{"compound": "orthorhombic CuNd2Se", "space_group": "Cmcm, #63", "system": "neutral Va_{Se} defect, Se-rich", "method": "ML-r2SCAN", "E_form [eV]": 4.7}
{"compound": "monoclinic MgO4S", "space_group": "P2/c, #13", "system": "neutral Va_{S} defect, S-rich", "method": "ML-r2SCAN", "E_form [eV]": 9.1}
{"compound": "tetragonal Al2CCuS2", "space_group": "I-4m2, #119", "system": "neutral Va_{Cu} defect, Cu-rich", "method": "ML-r²SCAN+rVV10", "E_form [eV]": 1.1}
{"compound": "orthorhombic Bi4S3", "space_group": "Pnnm, #58", "system": "neutral Va_{S} defect, S-rich", "method": "ML-r²SCAN+rVV10", "E_form [eV]": 1.6}
{"compound": "rhombohedral InTi6V", "space_group": "R-3m, #166", "system": "neutral Va_{V} defect, V-rich", "method": "ML-r2SCAN", "E_form [eV]": 1.9}
{"compound": "CaNb4O8", "space_group": "Cm", "system": "neutral O vacancy, O-rich", "method": "ML-r2SCAN", "E_form [eV]": 5.5}
{"compound": "Pr17Dy6LuO36", "space_group": "P1", "system": "neutral O vacancy, O-rich", "method": "ML-r2SCAN", "E_form [eV]": 6.6}
{"compound": "cubic Yb", "space_group": "Im-3m, #229", "system": "neutral Va_{Yb} defect, Yb-rich", "method": "ML-r2SCAN", "E_form [eV]": 1.3}